# Estimates from a network trained on simulations (not first-principles results)

ML-r²SCAN+rVV10 with HSE06 band edges predicts that tetragonal MoB(001) deposited on tetragonal Sr2ZnN2(110) (remark: this method failed a lab check) has a barrier height ΦBn of 0.15 eV.

ML-r²SCAN+rVV10 with HSE06 band edges predicts that hexagonal ThNi2(10-11) deposited on rhombohedral RbLaO2(0001) (remark: this method failed a lab check) has a barrier height ΦBn of 4.09 eV.